Task: estimate the ML-DFT (r2SCAN) result for non-crystalline Si0.67Sn0.33O2 (remark: a learned potential made the glass).
Answer: static dielectric constant 6.17